Surrogate-model predictions

Within ML-predicted hybrid DFT (HSE06), Fe_i diffusion in 3C-silicon carbide (q = +1) is found to have a migration barrier of 2.6 eV.

The C_O–Re_Hf center in baddeleyite-type hafnia was studied in surrogate hybrid DFT (HSE06) (remark: shallow levels aren't counted), where its transition level above valence band (+8/+6) equals 1.4 eV.

Within ML-hybrid DFT (HSE06), P on O's site next to interstitial K in alpha-Al2O3 (R-3c) (remark: shallow levels aren't counted) is found to have a transition level above valence band (+4/+3) of 1.49 eV.